Machine-learning estimates (not first-principles results).

formula, space group, method, result
Sc₃CrRh₂, #123, ML-DFT-r2SCAN, volumetric mass density 6.29 g/cm3
MnLu₂TiO₆, #146, ML-r²SCAN+U and HSE06, maximum longitudinal piezoelectric voltage coefficient g33* 48 mV m/N